Estimates, from a fitted model

compound | ML-estimated band gap [electronvolts]
CuS2O | 2.31
BaPrAgS₃ | 2.45
SrSn0.9Al0.1O3 | 4.35
SnAs₂Se₃S₃ | 1.69
Cu0.2Ag0.8AsSe2 | 1.24
CuAl₀.₁₁Ga₀.₈₉Te₂ (I4̄2d, No. 122) | 1.36
Ga₂S₃Ag₂Bi₂Cl₈ | 2.30
K₂In₂SnS₆ | 2.57